Surrogate-model predictions

P63/mmc Mo2GaC(0001) on Fm-3m GeTe(111) was studied in ML-estimated r²SCAN+rVV10 (remark: this method failed a lab check: work of separation), where its work of interfacial separation equals 2.6 J/m^2. Within ML-estimated r²SCAN+rVV10, bcc Ta (110) on a hexagonal TiSe (10$\bar{1}$0) substrate is found to have a work of interfacial separation of 2.8 J/m^2.